Values estimated by a neural network for known or invented materials (not first-principles results):

Crystal; Symmetry; Theory; Bulk modulus [GPa]
Rb2Au2ZrSe4; C222; ML-r2SCAN+rVV10; 30
CaBiS2F; P4/nmm; ML-r2SCAN+rVV10; 61
KTlGa2I4; P2/m; ML-r2SCAN+rVV10; 18
MgCuPdIn; F-43m; ML-DFT-r2SCAN; 109
Ba2MgIn3; Cm; ML-r2SCAN+rVV10; 32
Lu4Cr12N21; P3m1; ML-DFT-PBEsol; 276
Nb3Rh; Pm-3n; ML-DFT-PBEsol; 222
La3Cu4Pd4; Immm; ML-DFT-r2SCAN; 94